Estimates, from a fitted model

The reference value for the ML-estimated lattice thermal conductivity of YbCo$_{1.6}$N$_{0.4}$As$_{2}$ is 3.8 W/(m K).
Right, the ML-estimated lattice part of the thermal conductivity of Ce$_{0.455}$La$_{0.455}$Tl$_{4}$Sb$_{11.97}$ is 0.42 W/m·K.